Learned estimates of DFT results for real and hypothetical materials (not first-principles results)

According to ML-r²SCAN+U, Sr₂RuIrO₆ (I4/m) has a bulk modulus of 187 GPa.